Estimates, from a fitted model

# ML-estimated high-frequency dielectric constant; ML-estimated total thermal conductivity [W m⁻¹ K⁻¹]; ML-estimated bulk modulus [GPa]
Al₀.₄₁In₀.₀₃Ga₀.₅₄₃₂B₀.₀₁₆₈N: 4.67 14.7 200
HgCoCr₄S₈: 9.6 2.22 89
MoNCl: 7.5 25.8 57
Ca2Cu(IO)2: 4.82 2.62 39.1
Rb₅Fe₃Hg₂F₁₅: 2.37 1.42 61
PrBr₂.₄Cl₀.₆: 3.98 0.65 31.7
Rb₂In₂WBr₁₂: 3.61 0.493 10.5
LaScS₃: 7.1 1.75 79
MnBi₀.₁Sb₁.₉Te₄: 30.2 1.14 29.6
Fe₂Cu₀.₄Ni₀.₆O₄ (Fd-3m, no. 227): 5.6 5.8 175
Cs₂FeCl₅: 3.10 0.95 14.3
SrCd₂N₂: 7.9 6.8 98
Ga3B2Sb5: 13.6 14.5 75
ZnLiF₃: 2.11 3.65 79
Be₃As₂: 9.3 16.2 83
CaGeP₂: 9.0 7.3 55